Estimates, from a fitted model

Mg2MnFe4Ge4 shows an ML-estimated shear modulus of around 64 GPa. The ML-estimated shear modulus of Rb<sub>4</sub>Br<sub>3</sub>Cl takes the value 7.2 GPa.